Sm2O3 [C2/m] was studied in ML-r2SCAN shifted to the HSE06 gap, where its efficiency of an ideal solar cell 0.5 μm thick by direct absorption equals 0.0 %.
Within ML-r2SCAN+rVV10, C4H8BrN3O [P21/c] is found to have a cohesive energy of 4.32 eV/atom.